In place of calculations or measurements, all entries below give a machine-learned model's estimate of what the named method would yield. Some random noise has been added.

Surrogate HSE06 binding energy (neutral pair relative to its separate neutral parts, positive if bound) for the first-neighbour pair formed by an extra Mn atom between lattice sites and one Zn atom in place of a host Ga atom in zinc-blende GaP: 1.87 eV.
The surrogate HSE06 number for the defect-defect binding energy of the product of interstitial C falling into a vacancy left by a missing Mo atom in MoS2 (P63/mmc) (remark: all defects neutral) is about 2.5 eV.
The pair stabilization energy (energy saved by combining two neutral defects into a neutral complex) obtained with surrogate HSE06 for wurtzite BeO containing a single F atom replacing O and substitutional Hf on the Be site as nearest neighbours is -0.6 eV.
Applied to interstitial Zr and a single P atom replacing S side by side in bulk 2H-WS2, surrogate HSE06 gives the defect-pair binding energy (all species neutral, positive for attraction) as about 2.3 eV.
In this work, the binding energy (separated minus paired, all defects neutral) for Sb on the Se sublattice next to Re on the Mo sublattice in monolayer MoSe2 at the surrogate HSE06 level is 0.70 eV.
Our surrogate HSE06 estimate of the pair dissociation energy (energy needed to split the neutral pair into isolated neutral defects) for substitutional Au on the Sr site and a single Ti vacancy on neighbouring sites in SrTiO3 is 1.6 eV.
We consider an empty Cd lattice site paired with substitutional Be on the Cd site at nearest-neighbour distance in zinc-blende CdTe, for which the surrogate HSE06 neutral-pair binding energy (positive when the pair is more stable than its separate neutral parts) is 0.05 eV.
Note that the surrogate HSE06 binding energy for a defect pair in CdTe (F-43m) with Hf on the Cd sublattice next to substitutional Be on the Cd site (remark: all defects neutral) is about 0.3 eV.
For the neutral-pair binding energy (positive when the pair is more stable than its separate neutral parts) of Na substituting for Zn and the N_i defect in adjacent positions in the wurtzite ZnO lattice, surrogate HSE06 yields 1.15 eV.
In the surrogate HSE06 description of one Fe atom in an interstitial position immediately neighbouring the Cr interstitial in ZrSiO4 (I41/amd), the pair binding energy (neutral charge states, negative if unbound) is 0.6 eV.
When Sb on the O sublattice and F at a site normally held by O side by side in rutile TiO2 is treated with surrogate HSE06, the pair binding strength (energy by which the neutral pair lies below its separate neutral constituents) is 1.7 eV.
For monolayer WSe2 containing a single As atom replacing Se and an adsorbed Ru atom as nearest neighbours, the pairing energy (isolated neutral defects minus neutral pair, positive if bound) expected from surrogate HSE06 is 2.1 eV.
Surrogate HSE06 puts the binding energy (neutral pair relative to its separate neutral parts, positive if bound) for the 1NN complex of an interstitial W atom with one Hf atom in an interstitial position in HfZrO4 at 0.1 eV.
When an extra Cu atom between lattice sites as a nearest neighbour of one C atom in an interstitial position in fluorite CeO2 (remark: all defects neutral) is treated with surrogate HSE06, the pair binding energy is 3.00 eV.
For reference, the surrogate HSE06 binding energy (cost of moving the two defects far apart, all species neutral) for a pair of adjacent defects in SnO2 (P42/mnm) comprising the C_Sn substitutional defect and the Pd_i defect is 3.0 eV.
[surrogate HSE06] The binding energy for a single Sc interstitial and Te substituting for O on neighbouring sites in rock-salt MgO (remark: all defects neutral) is 1.53 eV.
Applied to the nearest-neighbour configuration of one Au atom in an interstitial position and the O_i defect in fluorite CaF2, surrogate HSE06 gives the binding energy (cost of moving the two defects far apart, all species neutral) as about 2.4 eV.
This section concerns the 1NN complex of an interstitial Na atom with the Se-on-C substitution in diamond, whose defect binding energy (pair and separate parts all uncharged, positive means bound) in surrogate HSE06 is 0.8 eV.
